Predictions of a model fitted to DFT for materials that may not exist.

ML-r²SCAN with hybrid band edges run on a-Ga0.6Zr0.4O1.46N0.16 on a GaN substrate (remark: a learned potential made the glass; this method failed a lab check) finished: conduction band offset (Ga0.6Zr0.4O1.46N0.16 minus GaN) = 1.07 eV
ML-r²SCAN with hybrid band edges run on a-Sc0.7Ca0.3O1.35 on a 3C-SiC substrate (remark: a learned potential made the glass; this method failed a lab check) finished: conduction band offset (Sc0.7Ca0.3O1.35 minus 3C-SiC) = 2.76 eV